Machine-learning estimates, not calculations

Compound  Space group  System  Method  Remark  Result
beta-Ga2O3  C2/m  Cu on Ga's site next to interstitial Cl  ML-estimated hybrid DFT (HSE06)  shallow levels aren't counted  transition level above valence band (+2/+1) 0.33 eV
baddeleyite-type HfO₂  -  sodium-sulfur pair (Naᵢ–S_O)  ML-estimated hybrid DFT (HSE06)  shallow levels aren't counted  transition level above valence band (+7/+5) 0.75 eV
θ-Al₂O₃  -  vacancy-tellurium pair (V_O–Te_O)  ML-estimated hybrid DFT (HSE06)  shallow levels aren't counted  transition level above valence band (+4/+3) 0.54 eV
quartz (SiO₂)  No. 154  copper-yttrium pair (Cuᵢ–Y_Si)  ML-predicted hybrid DFT (HSE06)  shallow levels aren't counted  transition level above valence band (+2/+1) 0.36 eV
wurtzite GaN  -  tellurium-silicon pair (Te_N–Si_N)  ML-estimated hybrid DFT (HSE06)  shallow levels aren't counted  transition level above valence band (+1/0) 1.4 eV
4H-SiC  -  carbon-copper pair (Cᵢ–Cu_C)  ML-estimated hybrid DFT (HSE06)  shallow levels aren't counted  transition level above valence band (0/-1) 2.07 eV
wurtzite ZnO  P63mc  Ta on Zn's site next to interstitial vanadium (V, which isn't a vacancy)  ML-predicted hybrid DFT (HSE06)  shallow levels aren't counted  transition level above valence band (+4/+3) 1.34 eV
HfZrO₄  No. 7  tantalum-magnesium pair (Ta_Zr–Mg_Hf), alloy in an ordered configuration  ML-hybrid DFT (HSE06)  shallow levels aren't counted  transition level above valence band (-3/-5) 5.48 eV
wurtzite AlN  P63mc  Be on Al's site next to Se on N's site  estimated hybrid DFT (HSE06)  shallow levels aren't counted  transition level above valence band (+3/+2) 0.4 eV
ceria (CeO₂)  No. 225  yttrium-nitrogen pair (Y_Ce–N_O)  ML-hybrid DFT (HSE06)  shallow levels aren't counted  transition level above valence band (+1/-1) 1.92 eV
Si-I  -  oxygen-oxygen pair (Oᵢ–O_Si)  estimated hybrid DFT (HSE06)  shallow levels aren't counted  transition level above valence band (+2/+1) 0.16 eV
C  Fd-3m  vanadium (V, which isn't a vacancy) on C's site next to a vacancy of C  ML-predicted hybrid DFT (HSE06)  shallow levels aren't counted  transition level above valence band (0/-1) 2.3 eV